Predictions of a model fitted to DFT for real and hypothetical materials:

ML-r2SCAN+rVV10 shifted to the HSE06 gap predicts that B₂₄H₁₄O₄ (space group P-1) has an optical anisotropy Δn (589 nm) of 0.181.